| compound | theory | remark | estimated optical band gap (Tauc) [eV] |
|---|---|---|---|
| amorphous Si80Mo20 oxide | ML-r2SCAN with HSE06's shift | a learned potential made the glass; this method failed a lab check | 4.61 |